Values estimated by a neural network for possibly hypothetical materials (not calculations).

## In0.1875Ga0.8125As0.6875Sb0.3125–InAs heterointerface grown on In0.375Al0.625As(001)
ML-HSE06+SOC results
remark: this method failed a lab check
band offset CBM(second layer) − CBM(first layer): -0.44 eV